Calculated results with some random noise added

crystal; symmetry; case; theory; remark; result
HfO2; Pca21; Mg on Hf's site next to Ta on Hf's site; approximate HSE; -; pairing energy (Mg_Hf (q = -2) + Ta_Hf (q = +1) → (Mg_Hf-Ta_Hf) (q = -1), > 0 is attractive) 1.05 eV
zinc-blende gallium arsenide; #216; Be-Be pair (Be_Ga–Be_Ga); approximate HSE; -; pairing energy (Be_Ga (q = -1) + Be_Ga (q = -1) → (Be_Ga-Be_Ga) (q = -2), > 0 is attractive) -0.23 eV
zircon-type hafnium silicate; -; H-H pair (H_i–H_i); approximate HSE; -; pairing energy (Fermi energy at mid-gap, > 0 is attractive) -0.43 eV
4H-silicon carbide; #186; Si-S pair (Si_C–S_C); approximate HSE; -; pairing energy (Fermi energy at the conduction band edge, > 0 is attractive) 0.04 eV
rutile tin dioxide; -; diffusion of interstitial vanadium, q=+4, unpaired electrons: 1; approximate HSE; -; migration barrier along [0 0 1] 0.37 eV
alpha-quartz germanium dioxide; #152; H-H pair (H_i–H_i); approximate HSE; -; transition level ε(0/2+) measured from the VBM 3.63 eV
bixbyite In2O3; Ia-3; Si on In's site next to Si on In's site; approximate HSE; -; pairing energy (neutral defects, > 0 is attractive) 0.53 eV
sinoite (disilicon dinitride oxide); -; F-F pair (F_O–F_O); approximate HSE; -; pairing energy (F_O (q = +1) + F_O (q = +1) → (F_O-F_O) (q = +2), > 0 is attractive) -0.41 eV
bcc tungsten; -; vacancy-assisted diffusion of substitutional Mn on W sites; approximate r²SCAN; -; three-dimensional migration energy 1.98 eV
antiferrodistortive strontium titanate; -; vacancy-Na pair (Vac_O–Na_Sr); approximate HSE; "sensitive to the host's soft mode; the perfect host can distort, which the reference lacks"; pairing energy (neutral defects, > 0 is attractive) 3.2 eV
wurtzite gallium nitride; #186; N-H pair (N_i–H_i); approximate HSE; -; pairing energy (H_i (q = +1) + N_i (q = 0) → (H_i-N_i) (q = +1), > 0 is attractive) 1.37 eV
HfZrO4; Pc; C on O's site next to W on Hf's site, an ordered alloy; approximate HSE; -; transition level ε(−/0) measured from the VBM 4.12 eV
IGZO; #10; vacancy-Ga pair (Vac_In–Ga_Zn), long-range-ordered alloy; approximate HSE; Ga_Zn–v_In can rearrange into a lower defect; pairing energy (Fermi energy at the conduction band edge, > 0 is attractive) 0.94 eV
cubic scandium oxide; -; H-vacancy pair (H_i–Vac_O); approximate HSE; the atom fills the vacancy; pairing energy (Vac_O (q = +1) + H_i (q = -1) → (Vac_O-H_i) (q = 0), > 0 is attractive) 1.44 eV
zirconium silicate; #141; P-P pair (P_Si–P_Si); approximate HSE; -; pairing energy (P_Si (q = -1) + P_Si (q = -1) → (P_Si-P_Si) (q = -2), > 0 is attractive) -0.02 eV
cubic calcium fluoride; -; La-La pair (La_Ca–La_Ca); approximate HSE; -; pairing energy (La_Ca (q = 0) + La_Ca (q = 0) → (La_Ca-La_Ca) (q = 0), > 0 is attractive) 1.17 eV